Surrogate-model predictions

At the ML-r2SCAN+rVV10 level, the InGaSb2(100) [zincblende (110)]/HgCdTe2(001) [zincblende (100)] interface shows a work of separation W_sep of 0.36 J/m2.